The following values are all machine-learning estimates of the named functional's results, rather than calculations or measurements. Some random noise has been added.

Going by ML-estimated HSE06, the pair binding energy (positive means attraction) for neutral pair from neutral constituents for the Ru–Zn complex (Ru_Ge–Zn_i) in Ge should be 1.89 eV.
We consider a defect pair of substitutional P and a Ni interstitial defect (P(Ge)–Niᵢ) in Ge, for which the ML-estimated HSE06 binding energy (positive if they attract) (between neutral defects) is 0.87 eV.
Density functional theory with ML-estimated HSE06 puts the binding energy (positive if they attract) (between neutral defects) for a defect pair of a manganese interstitial and a sulfur interstitial (Mn_i–S_i) in diamond-cubic germanium at 1.5 eV.
For the pair binding energy (neutral pair from neutral constituents, > 0 is attractive) of a substitutional Ag dopant adjacent to a substitutional N dopant in diamond cubic Si (Fd-3m, #227), ML-estimated HSE06 yields about 2.25 eV.
For the association energy for neutral pair from neutral constituents (positive means attraction) for the Hf-As pair (HfGe–AsGe) in diamond-cubic Ge, the ML-estimated HSE06 value is about 1.7 eV.
In ML-estimated HSE06, the binding energy for neutral pair from neutral constituents (positive means attraction) associated with As on a lattice site complexed with Pt on a lattice site in silicon (Si) is 1.5 eV.
With the ML-estimated HSE06 functional, the pairing energy (isolated defects minus complex) for neutral defects for a substitutional Ta dopant next to the Ni interstitial in diamond-cubic germanium works out to 2.4 eV.
Modelling one Cl atom in an interstitial position bound to a single Be2V defect in diamond-cubic germanium (Fd-3m) with ML-estimated HSE06, one finds that the capture energy (drop in energy on adding one neutral interstitial to the neutral cluster) is 4.17 eV.
Here the stepwise interstitial binding energy for the defect in diamond cubic Si made by adding Cl at an interstitial site to a vacancy whose nearest neighbours include three Sb (remark: all defects neutral) is given by ML-estimated HSE06 as 2.6 eV.
What does ML-estimated HSE06 give for the binding energy (positive if they attract) (between neutral defects) of the (Fe_i–Zn_i) defect complex in zinc blende Si0.5Ge0.5 (compositionally ordered alloy)? 0.81 eV.
ML-estimated HSE06 predicts the binding energy of the added interstitial for the complex formed when one H atom in an interstitial position joins a vacancy with two Bi on neighbouring lattice sites in diamond-cubic Ge (remark: all defects neutral) to be 1.81 eV.
We report the ML-estimated HSE06 binding energy of the complex (neutral pair from neutral constituents, positive if bound) for the Ba–Pd complex (Ba_Ge–Pd_Ge) in Ge as 2.2 eV.
With exchange and correlation described by ML-estimated HSE06, the complex binding energy (positive if bound) for neutral defects for the W_i–Pt_Si center in zinc blende Si0.5Ge0.5 (ordered alloy) is 1.6 eV.
Checked the ML-estimated HSE06 total cluster binding energy for the SBe2V cluster in α-Ge (remark: all defects neutral) and got 3.5 eV.
Note that the ML-estimated HSE06 total vacancy-dopant binding energy for a monovacancy with one Sn and three P substituted in its first shell in α-germanium (remark: all defects neutral) is 4.5 eV.
ML-estimated HSE06 complex binding energy (> 0 is attractive) for neutral defects for Be on a lattice site adjacent to the Cu interstitial in Ge: about 1.4 eV.
